Estimated by a model fitted to DFT

Crystal & Case & Method & Remark & -1/-2 level, VBM-referenced [eV] \\
\hline
4H-SiC & complex of Ti on the Si site and a C_i interstitial & estimated HSE06 & shallow levels aren't counted & 2.74 \\